According to ML-r²SCAN, a (110) slab of cubic Mn$_{6}$InNiC$_{2}$ (space group No. 225) has a workfunction of 3.9 eV.